Estimates for ideal, clean interfaces

estimated r2SCAN+rVV10 predicts that a film of erbium antimonide (100) [Fm3̄m] on barium titanate (110) [P4mm] (remark: this method failed a lab check: work of separation) has a work of separation per unit area of 1.07 J m⁻².